Estimates, from a fitted model

Columns: ML-estimated band gap [electron volts]; ML-estimated volume per atom [Å³]
Gd(AlS2)3: 2.89 20.7
trigonal SiTe10O6 [P3121]: 1.43 23.3
Ba3Sn1.03Bi1.97S8: 1.33 27.4
TeS2: 1.82 26.2
Ta0.96Nb0.04NO: 2.25 10.86
Zn0.09Mn0.91Ga2Se4: 2.54 24.7
RbCrTe2: 0.80 30.1
Al0.12Ga0.88As: 1.55 22.6
AgLaSiSSe3: 2.64 24.5
K1.6Na0.4Ga2SnS6: 2.68 25.8
Be3Sc2Rb2S2O5: 4.17 15.18
Eu0.6Ba0.4F2: 3.80 17.39
Li0.03Zr0.03Ti0.97O2: 3.30 10.96
orthorhombic GdLuO3 [Pnma]: 5.80 13.75
Li2Ga2Bi2S3Cl8: 2.70 24.9
TbH6C3O9: 4.52 10.34
Ga2Se4Bi: 1.40 26.6
Ru0.03C0.97: 3.14 8.32
Cd3Sb6Se10I: 1.26 27.4
Ga1.94Al0.06SiO5: 6.48 10.96
Cd0.95Mg0.05Se: 1.89 27.9
Li3Cs(MoO4)2: 4.28 16.41
SrIn2GeS6: 2.78 23.9
Mo0.04S0.96O3: 3.45 13.80
Rb2Be2SeI2Br8: 2.41 33.6
Nd1.6Y0.4V2H2Se4O17: 2.92 13.37
PF3 [R-3]: 7.76 17.51
AgSe2: 0.94 22.7
InSnAuSe4: 1.05 26.8
In2O1.63Te1.37: 1.10 22.4
Cu0.95Ag0.05Br2: 1.44 25.9
H2Cu: 2.93 7.43